* Ga(010) on KCl(001) (rock salt structure): ML-r2SCAN+rVV10 with HSE06 band edges φBn 3.6 eV
* Ca2SrAs2 (P21/c, #14), (1 0 0) surface plane: ML-r2SCAN ionisation energy 3.5 eV
* 24La2O3-20.8Ta2O5-40ZrO2-15.2Al2O3 glass (mol%): ML-r2SCAN+rVV10 (remark: a learned potential made the glass) gravimetric density 6.2 g/cm³
* ordered Ta0.25Nb0.75Al0.75In0.25 (P21/m, #11): ML-r2SCAN bulk elastic modulus 149 GPa
* crystalline Pd3Zr/a-Al2O3 gate stack, with 4.5 O/nm² at the interface: ML-r2SCAN (remark: a learned potential made the glass) rigid work of separation 3.4 J m⁻²
* CrSb3F12 (P4/mbm, #127), H_i defect, at the allowed chemical potentials that minimize its formation energy: ML-r2SCAN with HSE06 band edges (remark: further charges may be stable) defect formation enthalpy with the Fermi energy at midgap 1.3 eV
* Ag2Bi2Te2Se3 (P-3m1), (01-12) surface: ML-r2SCAN+rVV10 surface formation energy 0.4 J m⁻²
* F-43m BN(110) on R-3m B(11-20), fit 2: ML-r2SCAN+rVV10 with HSE06 band edges valence band offset (BN relative to B) -3.7 eV
* Al-terminated γ-LiAlO2-type LiAlO2(101) with a TiAl(101) overlayer: ML-r2SCAN+rVV10 with HSE06 band edges φBn 2.6 eV
* Rb2TlRhF6 (Fm-3m, #225): ML-r2SCAN ε_elec from r2SCAN 2.8
* YF3(111) (Pnma) with a Sc2C(10-10) (P-3m1) overlayer: ML-r2SCAN+rVV10 (remark: this method failed a lab check) work per unit area to separate the interface into two free surfaces 1.3 J m⁻²
* CoTc/a-SiO2 gate stack: ML-r2SCAN (remark: a learned potential made the glass; this method failed a lab check) effective metal work function 4.3 eV
* a-Si0.6Al0.4O1.8 on top of Si3Ge: ML-r2SCAN with hybrid band edges (remark: a learned potential made the glass; this method failed a lab check) conduction band offset (Si0.6Al0.4O1.8 relative to Si3Ge) 2.9 eV
* Sn3NbB3O13 (R3, #146): ML-r2SCAN (remark: without LO-TO splitting) maximum zone-center phonon frequency (no LO-TO splitting) 1238 1/cm
* Ge2BP (Pca21, #29): ML-HSE06 predicted band gap 0.7 eV
* RbInTe2 (C2/c): ML-r2SCAN mean κ_lat at 300 K with no phonon–isotope scattering (r2SCAN phonon BTE) 0.6 W/m·K
* junction between LaGaO3 and K0.5Na0.5Ta0.25Nb0.75O3, coherently strained to (001)-oriented KSbO3: an ML model of a dielectric-dependent hybrid with spin–orbit coupling (remark: this method failed a lab check) conduction band offset (K0.5Na0.5Ta0.25Nb0.75O3 relative to LaGaO3) -2.4 eV
* junction between CdS0.1875Se0.8125 and Hg0.125Zn0.375Cd0.5Se0.5625Te0.4375, coherently strained to (001)-oriented InAs0.75P0.25: ML-HSE06 with spin–orbit coupling (remark: this method failed a lab check) conduction band offset (Hg0.125Zn0.375Cd0.5Se0.5625Te0.4375 relative to CdS0.1875Se0.8125) 0.3 eV
* BaHCl(101) (P4/nmm)/BN(0001) (P63/mmc): ML-r2SCAN+rVV10 with HSE06 band edges valence band offset (BaHCl relative to BN) 0.6 eV
* Y2MgO4 (Pnma), temperature: 300: ML-r2SCAN mean κ_lat at 300 K with no phonon–isotope scattering (r2SCAN phonon BTE) 3 W/m·K
* Fr3Al2H9 (P63/mmc): ML-r2SCAN me* 0.5 m_0
* Rh(100)/monolayer PtSe2: ML-r2SCAN+rVV10 unrelaxed W_sep 1.9 J m⁻²
* Si0.55Ta0.25B0.14Ca0.06O1.306N0.459 glass: ML-r2SCAN+rVV10 (remark: a learned potential made the glass) tensile modulus 91 GPa
* PbBr2(100) (Pnma)/CaWO4(101) (I41/a): ML-r2SCAN+rVV10 with HSE06 band edges valence band offset (PbBr2 relative to CaWO4) 0.5 eV